Si(100)–TaPd3 interface, with interfacial Ti by ML-r2SCAN → specific interfacial energy 0.06 J/m^2
a-In–Sn–S (7 at.% In, 4 at.% Sn and 89 at.% S) by ML-r2SCAN+rVV10 (remark: a learned potential made the glass) → mass density 2.58 g/cm³
Zn4Ru3Li [I4/mmm, no. 139], (116) slab by ML-r2SCAN → specific surface energy 1.62 J/m^2
Cu(110) covered by SrZrN2(10-14), lattice match 2 by ML-r2SCAN+rVV10 (remark: this method failed a lab check) → W_sep 1.81 J/m^2
PbAl3B4O12 [R32, no. 155], (0001) slab by ML-PBEsol → E_vac − EF 6.07 eV
corundum-structured Ga2O3(0001)/TiAl(101) interface by ML-r2SCAN+rVV10 (remark: this method failed a lab check) → W_sep 1.90 J/m^2
crystalline Hf3Mo on amorphous ZrO2, with 7 interfacial O atoms per nm² by ML-r2SCAN (remark: a learned potential made the glass; this method failed a lab check) → WF_eff 3.48 eV
a-La0.35Ge0.27Ti0.25Zr0.13Ox by ML-r2SCAN+rVV10 (remark: a learned potential made the glass) → mass density 5.16 g/cm³
Ru7B3(0001)/BiOF(001) contact by ML-r2SCAN+rVV10 with HSE06 band edges (remark: this method failed a lab check) → electron barrier height 0.87 eV
a-Hf0.52Si0.31Sr0.17Ox by ML-r2SCAN with HSE06's shift (remark: a learned potential made the glass; this method failed a lab check) → predicted E_Tauc 5.85 eV
In4P6S18 [P2_1/c, no. 14], (110) slab by ML-r2SCAN+rVV10 → VBM depth below vacuum 6.31 eV
C10H21Cl2N3OPt [P-1, no. 2], (11-1) slab, from the bulk band edges by ML-HSE06 → VBM depth below vacuum 6.19 eV
Mg2RbBr5 [I4/mcm, no. 140] by ML-r2SCAN and r2SCAN+rVV10 → high-frequency dielectric constant 3.00
ZnIr5Cr4 [P4/mmm, no. 123], (100) slab by ML-r2SCAN → specific surface energy 2.57 J/m^2
Li3Ga3SiGe5N12 [I-4] by ML-r2SCAN → effective mass of electrons 0.30 m₀
In0.3125Ga0.6875As0.75Sb0.25/In0.25Ga0.75As0.75Sb0.25 heterojunction grown on InP(001) by ML-HSE06+SOC (remark: this method failed a lab check) → CBO (second layer relative to the first layer) 0.03 eV
a-SiO2/(Sn,In)Ox/a-HfO2 (Sn:In = 75:25 in the interlayer) by ML-r2SCAN (remark: a learned potential made the glass; this method failed a lab check; the HfO2 is largely crystalline) → threshold voltage shift ΔVth -0.043 V
In0.1875Ga0.8125As0.0625Sb0.9375/In0.125Ga0.875As0.3125Sb0.6875 on InP(001) by ML-HSE06+SOC (remark: this method failed a lab check) → VBO (first layer relative to the second layer) 0.24 eV
crystalline TaZrN2 on amorphous HfSiO4, with 2 interfacial O atoms per nm² by ML-r2SCAN (remark: a learned potential made the glass; this method failed a lab check) → WF_eff 5.16 eV
Ni2Sc3HfAs6P5 [P6_3/mcm, no. 193] by ML-r2SCAN+rVV10 → G-modulus 63 GPa
CdSe(10-10)–Ti3AlC2 interface by ML-r2SCAN → specific interfacial energy -1.38 J/m^2
c-BN(110)–CaAg interface by ML-r2SCAN → specific interfacial energy 2.90 J/m^2
CuNi4Pd4 [I4/mmm, no. 139] by ML-r2SCAN → predicted VBM–CBM gap 0.00 eV
ThSc6BaON7 [P4/mmm, no. 123] by ML-r2SCAN+rVV10 → bulk modulus 168 GPa